| formula | space group | system | functional | remark | result |
|---|---|---|---|---|---|
| Ba5Ti2O9 | P2, no. 3 | O self-interstitial (O_i), in the growth that favours it most | ML-r2SCAN with HSE06 band edges | further charges may be stable | defect formation energy E^f for a mid-gap Fermi level 0.27 eV |
| SiTaYOxNy glass (Si:Ta:Y = 67:24:9, O:N = 89:11) | - | - | ML-r2SCAN meta-GGA | a learned potential made the glass | formation energy -2.74 eV/atom |
| MgGe2O5 | P-1 | Li on Mg's site | ML-r2SCAN with HSE06 band edges | further charges may be stable | transition level ε(0/1-) measured from the VBM 1.47 eV |
| β-(AlxGa1−x)2O3 (x = 0.625)/β-Al0.25In0.25Ga1.5O3, coherently strained to (010)-oriented β-Al0.75Ga1.25O3 | - | - | an ML model of a dielectric-dependent hybrid with spin–orbit coupling | this method failed a lab check | conduction band offset ΔEc (positive if lower in β-Al1.25Ga0.75O3) -1.41 eV |
| BaSr2As4 | Fdd2 | (131) surface | ML-r2SCAN+rVV10 | - | surface energy 0.68 J m-2 |
| HoPtF7 | P21/c, no. 14 | - | ML-r2SCAN meta-GGA | - | effective mass (holes) 9.8 mₑ |
| two-layer Ge5P2Te4 slab | - | - | ML-r2SCAN+rVV10 | this method failed a lab check | separation work 0.342 J m-2 |
| crystalline Ta3Mo on a-HfO2 | - | - | ML-r2SCAN meta-GGA | a learned potential made the glass; this method failed a lab check | effective workfunction Φ_eff 3.80 eV |